According to ML-r2SCAN+rVV10 with HSE06 band edges, SrO(100) (Fm3̄m) on top of YPO₄(110) (I4₁/amd), coincidence cell 2 has a valence band lineup (SrO measured from YPO₄) of 2.23 eV.
At the ML-r2SCAN+rVV10 with HSE06 band edges level, P4/nmm BiOBr(001) on P4/nmm SmSF(001) (remark: 4f levels left out) shows a valence band lineup (BiOBr measured from SmSF) of -1.15 eV.
According to ML-r2SCAN+rVV10 with HSE06 band edges, SrZn₂As₂(0001) (P3̄m1) on top of Y₃TaS₇(100) (C222₁) has a valence band lineup (SrZn₂As₂ measured from Y₃TaS₇) of 1.22 eV.
At the ML-r2SCAN+rVV10 with HSE06 band edges level, I4/mmm Ba2ZnN2(101) on R-3m CaCN2(01-12) shows a valence band lineup (Ba₂ZnN₂ measured from CaCN₂) of 2.21 eV.
According to ML-r2SCAN+rVV10 with HSE06 band edges, Pnma Cs2S(100) on Pm-3m SrTiO3(100) has a valence band lineup (Cs₂S measured from SrTiO₃) of 2.28 eV.
At the ML-r2SCAN+rVV10 with HSE06 band edges level, PdF₄(100) (Fdd2) on top of CuBSe₂(110) (I4̄2d) shows a valence band lineup (PdF₄ measured from CuBSe₂) of -1.46 eV.
According to ML-r2SCAN+rVV10 with HSE06 band edges, SiC₂N₄(110) (Pn3̄m) on top of CaGa₂As₂(101̄4) (R3̄m) has a valence band lineup (SiC₂N₄ measured from CaGa₂As₂) of -3.48 eV.
At the ML-r2SCAN+rVV10 with HSE06 band edges level, Ba₂MgWO₆(111) (Fm3̄m) on top of SrO(100) (Fm3̄m) shows a valence band lineup (Ba₂MgWO₆ measured from SrO) of -0.40 eV.
At the ML-r2SCAN+rVV10 with HSE06 band edges level, Ca₂Sn(100) (Pnma) on top of Cu₂O(110) (Pn3̄m), coincidence cell 2 shows a valence band lineup (Ca₂Sn measured from Cu₂O) of 1.65 eV.
According to ML-r2SCAN+rVV10 with HSE06 band edges, R3c Ag3AsS3(11-20) on Fm-3m HgF2(110), fit 2 has a valence band lineup (Ag₃AsS₃ measured from HgF₂) of 2.42 eV.
According to ML-r2SCAN+rVV10 with HSE06 band edges, Li₂O(111) (Fm3̄m) on top of La₂O₃(0001) (P3̄m1) has a valence band lineup (Li₂O measured from La₂O₃) of 0.64 eV.
At the ML-r2SCAN+rVV10 with HSE06 band edges level, ZnSiO₃(100) (C2/c) on top of SnS₂(0001) (P3̄m1) shows a valence band lineup (ZnSiO₃ measured from SnS₂) of 0.38 eV.
According to ML-r2SCAN+rVV10 with HSE06 band edges, InF₃(101̄4) (R3̄c) on top of SiO₂(001) (P4₁2₁2) has a valence band lineup (InF₃ measured from SiO₂) of -1.81 eV.
According to ML-r2SCAN+rVV10 with HSE06 band edges, Xe(100) (Fm3̄m) on top of PbBi₂S₄(001) (Pnma), coincidence cell 3 has a valence band lineup (Xe measured from PbBi₂S₄) of -2.13 eV.
According to ML-r2SCAN+rVV10 with HSE06 band edges, F-43m BeSe(110) on I4/mmm Ba2ZrO4(001) has a valence band lineup (BeSe measured from Ba₂ZrO₄) of -0.62 eV.
According to ML-r2SCAN+rVV10 with HSE06 band edges, CaGe₂O₅(010) (P1̄) on top of ZnAl₂S₄(100) (Fd3̄m) has a valence band lineup (CaGe₂O₅ measured from ZnAl₂S₄) of -2.06 eV.
At the ML-r2SCAN+rVV10 with HSE06 band edges level, PbTe(110) (Fm3̄m) on top of CaI₂(0001) (P3̄m1) shows a valence band lineup (PbTe measured from CaI₂) of 2.21 eV.
At the ML-r2SCAN+rVV10 with HSE06 band edges level, NaBr(100) (Fm3̄m) on top of NdGaO₃(100) (Pnma) (remark: 4f levels left out) shows a valence band lineup (NaBr measured from NdGaO₃) of 0.54 eV.
At the ML-r2SCAN+rVV10 with HSE06 band edges level, MgMoO₄(010) (C2/m) on top of GaAs(110) (F4̄3m), coincidence cell 2 shows a valence band lineup (MgMoO₄ measured from GaAs) of -3.56 eV.
According to ML-r2SCAN+rVV10 with HSE06 band edges, GaP(100) (F4̄3m) on top of SnO₂(110) (P4₂/mnm), coincidence cell 2 has a valence band lineup (GaP measured from SnO₂) of 2.49 eV.
At the ML-r2SCAN+rVV10 with HSE06 band edges level, ThO₂(110) (Fm3̄m) on top of Mg₂Ge(111) (Fm3̄m) shows a valence band lineup (ThO₂ measured from Mg₂Ge) of -4.51 eV.
At the ML-r2SCAN+rVV10 with HSE06 band edges level, MoS₂(0001) (P6₃/mmc) on top of MgSc₂S₄(110) (Fd3̄m) shows a valence band lineup (MoS₂ measured from MgSc₂S₄) of 0.78 eV.
According to ML-r2SCAN+rVV10 with HSE06 band edges, SrS(100) (Fm3̄m) on top of Sr₄P₂O(001) (I4/mmm) has a valence band lineup (SrS measured from Sr₄P₂O) of -1.43 eV.
According to ML-r2SCAN+rVV10 with HSE06 band edges, Mg₄Ta₂O₉(0001) (P3̄c1) on top of AlP(111)B (F4̄3m), coincidence cell 3 has a valence band lineup (Mg₄Ta₂O₉ measured from AlP) of -3.10 eV.